Crystal & Space group & Functional & Remark & Result \\
\hline
Li3FeHP2O8 & P-1 & ML-r2SCAN+U+rVV10 and HSE06 & - & electronic permittivity 2.61 \\
Ba$_2$CrTiTe$_6$ & P-3m1 & ML-r2SCAN+rVV10 & without LO-TO splitting & top optical phonon 242 cm-1 \\